ML estimates (not calculations)

| formula | theory | remark | effective work function [eV] |
|---|---|---|---|
| largely disordered Y3Mg deposited on amorphous Al2O3 | ML-r2SCAN | a learned potential made the glass; this method failed a lab check | 3.28 |
| crystalline ZrAlC2 deposited on amorphous Al2O3 | ML-r2SCAN | a learned potential made the glass; this method failed a lab check | 3.54 |
| ScY deposited on amorphous Al2O3, with 4.5 O/nm² at the interface | ML-r2SCAN | a learned potential made the glass; this method failed a lab check | 3.28 |
| Ru3Os on amorphous HfO2 with 4.5 O/nm² between them | ML-r2SCAN | a learned potential made the glass; this method failed a lab check | 4.97 |
| AlLa deposited on amorphous ZrO2 | ML-r2SCAN | a learned potential made the glass; this method failed a lab check | 3.57 |
| crystalline NbTaN2 deposited on amorphous ZrO2 | ML-r2SCAN | a learned potential made the glass; this method failed a lab check | 3.89 |
| crystalline Hf3WC4 deposited on amorphous ZrO2 | ML-r2SCAN | a learned potential made the glass; this method failed a lab check | 3.89 |
| AuAg deposited on amorphous Al2O3, with 4.5 O/nm² at the interface | ML-r2SCAN | a learned potential made the glass; this method failed a lab check | 6.07 |
| crystalline SbC deposited on amorphous HfSiO4, with 4.5 O/nm² at the interface | ML-r2SCAN | a learned potential made the glass; this method failed a lab check | 4.63 |
| crystalline Zr deposited on amorphous HfSiO4, with 7 O/nm² at the interface | ML-r2SCAN | a learned potential made the glass; this method failed a lab check | 3.92 |
| ScTi deposited on amorphous HfSiO4 | ML-r2SCAN | a learned potential made the glass; this method failed a lab check | 3.74 |
| crystalline HfN on amorphous HfO2 | ML-r2SCAN | a learned potential made the glass; this method failed a lab check | 3.55 |
| Hf3Ga deposited on amorphous Al2O3 | ML-r2SCAN | a learned potential made the glass; this method failed a lab check | 3.72 |
| LaSr deposited on amorphous ZrO2, with 7 O/nm² at the interface | ML-r2SCAN | a learned potential made the glass; this method failed a lab check | 3.52 |
| largely disordered Tl3Pt deposited on amorphous HfO2, with 4.5 O/nm² at the interface | ML-r2SCAN | a learned potential made the glass; this method failed a lab check | 5.14 |
| ReNi on amorphous Al2O3 | ML-r2SCAN | a learned potential made the glass; this method failed a lab check | 4.35 |